Values estimated by a neural network for real and hypothetical materials (not calculations).

Calculations on monoclinic Sr₃Ta₂O₈ (C2/c) with ML-DFT-r2SCAN yield a total (electronic + ionic) dielectric constant of 11.3. Calculations on BaGaF5 (P21) with ML-DFT-r2SCAN yield a total (electronic + ionic) dielectric constant of 9.2.